# Properties predicted by machine learning

Compound, Space group, Method, Result
CaSc3Pt4(01-12) slab, R-3m, ML-r²SCAN, work function 3.22 eV
TiAlB2Mo, Cmmm, ML-r²SCAN, energy of formation -0.66 eV/atom